Machine-learning estimates, not calculations

Within estimated r²SCAN+rVV10, the CuPd(110)/ε-TaN-type TaN(11−20) interface (remark: this method has passed no lab check, and failed one on pairs that react) is found to have an interfacial work of separation of 2.2 J m-2.